Estimates for ideal, clean interfaces

{"formula": "LiI(111) (Fm3̄m) covered by Cu(110) (Fm3̄m)", "xc": "ML-predicted r2SCAN+rVV10", "remark": "this method failed a lab check: work of separation", "work of interfacial separation [J/m²]": 0.83}
{"formula": "Fm-3m Rh(110) on R-3m RbSmO2(10-14)", "xc": "ML-predicted r2SCAN+rVV10", "remark": "this method failed a lab check: work of separation", "work of interfacial separation [J/m²]": 1.51}
{"formula": "Fm-3m TaC(100) on Pnma Ru2Si(010)", "xc": "ML-predicted r2SCAN+rVV10", "work of interfacial separation [J/m²]": 3.03}
{"formula": "P63/mmc NiAs(10-10) on Pm-3m ZrRu(111)", "xc": "ML-predicted r2SCAN+rVV10", "work of interfacial separation [J/m²]": 3.49}